Estimated by a model fitted to DFT

At the ML-HSE06 level, a nearest-neighbor pair of substitutional gallium on the oxygen sublattice and carbon replacing a silicon atom in alpha-quartz SiO2 shows a pair binding energy (C_Si(0) + Ga_O(+3) → C_Si–Ga_O(+3)) of 3.46 eV.

At the estimated HSE06 level, B substituting for Hf directly beside Y substituting for Hf in o-HfO2 [Pca21] shows a pair binding energy (B_Hf(+1) + Y_Hf(-1) → B_Hf–Y_Hf(0)) of 1.19 eV.

At the ML-HSE06 level, the N_O-Sr_In complex in bixbyite In2O3 shows a complex binding energy for total charge +3 of 1.84 eV.

According to surrogate HSE06, the 1NN complex of Sn at a site normally held by Zr with the F_i defect in monoclinic ZrO2 has a binding energy (positive if they attract) (Sn_Zr(0) + F_i(0) → Sn_Zr–F_i(0)) of 0.06 eV.

At the ML-estimated HSE06 level, a single N vacancy next to interstitial K in bulk hexagonal BN shows a defect-pair binding energy for v_N(-1) + K_i(+1) → v_N–K_i(0) of 3.12 eV.

At the surrogate HSE06 level, P on Si's site next to a vacancy of Si in 4H-SiC [P63mc] shows a binding energy, neutral complex from neutral partners of 2.51 eV.

According to surrogate HSE06, a complex of Be substituting for Al and substitutional Si on the Al sublattice in alpha-Al2O3 has a binding energy when E_F lies at mid-gap of 0.64 eV.

At the surrogate HSE06 level, Hf on Zn's site next to interstitial Cu in wurtzite ZnO [P63mc] shows a pair binding energy at total charge +4 of -1.68 eV.